# Learned estimates of DFT results

a-Ge<sub>39</sub>Se<sub>27</sub>Te<sub>34</sub> by ML-r2SCAN+rVV10 (remark: a learned potential made the glass) -> Young's modulus 22.5 GPa
a-In<sub>0.43</sub>Si<sub>0.21</sub>Y<sub>0.18</sub>Sn<sub>0.18</sub>O<sub>1.695</sub> by ML-r2SCAN+rVV10 (remark: a learned potential made the glass) -> Young's modulus 103 GPa
amorphous Fe72B20Mo8 by ML-DFT-r2SCAN (remark: a learned potential made the glass; the modulus is about 15% above a fully relaxed glass's) -> Young's modulus 175 GPa
a-Hf<sub>0.6</sub>Sr<sub>0.23</sub>Mg<sub>0.17</sub>O<sub>1.6</sub> by ML-r2SCAN+rVV10 (remark: a learned potential made the glass) -> Young's modulus 112 GPa
Ge<sub>14</sub>La<sub>72</sub>Sn<sub>14</sub> amorphous alloy by ML-r2SCAN+rVV10 (remark: a learned potential made the glass) -> Young's modulus 37.9 GPa
a-Al<sub>0.42</sub>Hf<sub>0.36</sub>Sr<sub>0.22</sub>O<sub>1.57</sub> by ML-r2SCAN+rVV10 (remark: a learned potential made the glass) -> Young's modulus 110 GPa
a-Ag<sub>44</sub>Sb<sub>50</sub>Se<sub>6</sub> by ML-r2SCAN+rVV10 (remark: a learned potential made the glass) -> Young's modulus 40.5 GPa
amorphous Si71Mg22Ca7 oxynitride with 24% N by ML-r2SCAN+rVV10 (remark: a learned potential made the glass) -> Young's modulus 110 GPa
amorphous Y45La33Zr22 oxide by ML-r2SCAN+rVV10 (remark: a learned potential made the glass) -> Young's modulus 103 GPa
a-Ta<sub>32</sub>Te<sub>29</sub>Ti<sub>39</sub> by ML-DFT-r2SCAN (remark: a learned potential made the glass; the modulus is about 15% above a fully relaxed glass's) -> Young's modulus 83 GPa
a-Sb<sub>20</sub>Se<sub>21</sub>Si<sub>48</sub>Te<sub>11</sub> by ML-r2SCAN+rVV10 (remark: a learned potential made the glass) -> Young's modulus 39.6 GPa
amorphous Ta77B17Hf6 by ML-DFT-r2SCAN (remark: a learned potential made the glass; the modulus is about 15% above a fully relaxed glass's) -> Young's modulus 170 GPa
B<sub>19</sub>Co<sub>78</sub>Hf<sub>3</sub> amorphous alloy by ML-DFT-r2SCAN (remark: a learned potential made the glass; the modulus is about 15% above a fully relaxed glass's) -> Young's modulus 176 GPa
amorphous Sc95Al5 oxide by ML-r2SCAN+rVV10 (remark: a learned potential made the glass) -> Young's modulus 139 GPa
a-Si<sub>0.64</sub>Y<sub>0.21</sub>La<sub>0.15</sub>O<sub>x</sub>N<sub>y</sub> (N/(N+O) = 0.5) by ML-r2SCAN+rVV10 (remark: a learned potential made the glass) -> Young's modulus 125 GPa
As<sub>8</sub>Ge<sub>7</sub>Zr<sub>85</sub> amorphous alloy by ML-r2SCAN+rVV10 (remark: a learned potential made the glass) -> Young's modulus 86 GPa
amorphous Sc42Si40B12Hf6 oxynitride with 15% N by ML-r2SCAN+rVV10 (remark: a learned potential made the glass) -> Young's modulus 106 GPa
a-Ge<sub>23</sub>In<sub>8</sub>Se<sub>69</sub> by ML-r2SCAN+rVV10 (remark: a learned potential made the glass) -> Young's modulus 16.9 GPa
amorphous As31Sb33Se36 by ML-r2SCAN+rVV10 (remark: a learned potential made the glass) -> Young's modulus 22.7 GPa
Ni<sub>8</sub>W<sub>43</sub>Y<sub>49</sub> amorphous alloy by ML-DFT-r2SCAN (remark: a learned potential made the glass; the modulus is about 15% above a fully relaxed glass's) -> Young's modulus 64 GPa
a-In<sub>0.66</sub>Ge<sub>0.26</sub>Al<sub>0.08</sub>O<sub>1.63</sub> by ML-r2SCAN+rVV10 (remark: a learned potential made the glass) -> Young's modulus 101 GPa
amorphous Ni74Co26 by ML-DFT-r2SCAN (remark: a learned potential made the glass; the modulus is about 15% above a fully relaxed glass's) -> Young's modulus 137 GPa
a-Ge<sub>48</sub>S<sub>9</sub>Se<sub>43</sub> by ML-r2SCAN+rVV10 (remark: a learned potential made the glass) -> Young's modulus 29.6 GPa
a-Si<sub>0.86</sub>Ge<sub>0.07</sub>P<sub>0.07</sub>O<sub>x</sub>N<sub>y</sub> (N/(N+O) = 0.74) by ML-r2SCAN+rVV10 (remark: a learned potential made the glass) -> Young's modulus 204 GPa